Neural-network predictions for materials that may not exist

ML-HSE06 predicts that carbon substituting for antimony in half-Heusler TaRuSb (remark: further charges may be stable) has an acceptor ionization energy (0/1-) of 0.6 eV.
ML-r²SCAN predicts that CaMnZnP2 (P2_1/m) has a mean κ_lat at room temperature with no phonon–isotope scattering (r2SCAN phonon BTE) of 4 W m-1 K-1.
ML-r²SCAN+rVV10 gives bilayer Ti2PTe2 (remark: this method failed a lab check) a work of separation W_sep of 0.37 J/m^2.
ML-r²SCAN with hybrid band edges predicts that a-YScO3 deposited on GaN (remark: a learned potential made the glass; this method failed a lab check) has a CBO (barrier for electrons) of 1.5 eV.
ML-r²SCAN gives Co0.77B0.13Ni0.1 glass (remark: a learned potential made the glass) a volumetric mass density of 8.6 g/cm³.
ML-r²SCAN+rVV10 with HSE06 band edges predicts that a K2SiF6(110) (Fm-3m)/Bi2GeTe4(0001) (R-3m) heterostructure has a VBO (K2SiF6 − Bi2GeTe4) of -5.4 eV.
ML-r²SCAN predicts that crystalline ScTiN2 on amorphous SiO2 (remark: a learned potential made the glass) has a rigid work of separation of 0.9 J/m^2.
an ML model of a learned potential predicts that amorphous Ge17Sb15Se39Te29 has a volumetric mass density of 4.9 g/cm³.
ML-r²SCAN+rVV10 predicts that a bilayer of Sb2Se2S (remark: this method failed a lab check) has a work of separation W_sep of 0.30 J/m^2.
ML-r²SCAN predicts that crystalline Hf3Sb on amorphous ZrO2 with 2 O/nm² between them (remark: a learned potential made the glass) has a rigid work of separation of 4.0 J/m^2.
ML-r²SCAN gives the (130) surface of ZrSn (Cmcm) a work function φ of 4.2 eV.
ML-r²SCAN+rVV10 gives P213 RuSi(110) on I41/amd YSi2(001) (remark: this method failed a lab check) a W_sep of 3.0 J/m^2.